Predictions of a model fitted to DFT for known or invented materials (not first-principles results):

Crystal; Space group; Method; Surface formation energy [J m-2]
orthorhombic Y5Ge2Ir3Rh(301) surface; Pmmn, no. 59; ML-r²SCAN; 1.3